| compound | space group | system | functional | total energy change on exchanging the positions of two nearby atoms [eV] |
|---|---|---|---|---|
| SrRh$_6$Sn$_3$Sb (strontium rhodium tin antimonide) | #187 | Sb/Sn site exchange, charge: 0 | ML-r2SCAN meta-GGA | 0.1 |
| ZnSi$_2$ (zinc silicide) | #180 | Si/Zn site exchange, charge: 0 | ML-r2SCAN meta-GGA | 0.6 |